1. CrV3O8 in P1: ML-r2SCAN+U elastic shear modulus 73 GPa
2. amorphous S97Sc3 oxynitride with 33% N: ML-r2SCAN meta-GGA (remark: a learned potential made the glass) estimated band gap including tail states 2.87 eV
3. V₁₂IrRh₉Au₂ in #166: ML-r2SCAN meta-GGA E_form -0.37 eV atom⁻¹
4. KScGeO₄ in #62: ML-DD-RSH-CAM estimated Eg 7.66 eV
5. B₆Sb in #166, V_Sb migration, ion charge: 2, path: the easiest: ML-r2SCAN on a learned potential's paths activation barrier for hopping 2.66 eV
6. Sr4Pb3Cu2S8 in C2/m, neutral S vacancy, S-rich: ML-r2SCAN meta-GGA formation energy 3.04 eV
7. carbon diselenide in #14, aluminum substituting for carbon (AlC): ML-HSE06 hybrid DFT (remark: further charges may be stable) (1+/0) charge transition level above the VBM 0.41 eV
8. Ti₄Be₂C₅ in #166, (0001) surface: ML-r2SCAN meta-GGA r²SCAN adsorption energy of H -0.50 eV
9. scheelite-type potassium perrhenate, at 300 K: ML-r2SCAN meta-GGA lattice contribution to thermal conductivity in the isotopically pure limit 0.95 W/(m K)
10. VNi₂B₂ in #166: ML-r2SCAN meta-GGA elastic shear modulus 116 GPa
11. Sr₂CaN in #71, (121) surface: ML-r2SCAN+rVV10 electron work function 2.62 eV
12. C₂H₇IN₆ in #33, (110) surface: ML-r2SCAN+rVV10 specific surface energy 0.16 J/m^2